Machine-learning estimates, not calculations

According to ML-estimated DFT-HSE06, Sn_{i} migration in fluorite-type calcium fluoride in #225 (doubly positive) has a migration barrier of 1.81 eV.
According to ML-DFT-HSE06, migration of the B_{Ga}–V_{Ga} pair in zinc-blende gallium antimonide in #216 (singly negative) has a migration barrier of 2.1 eV.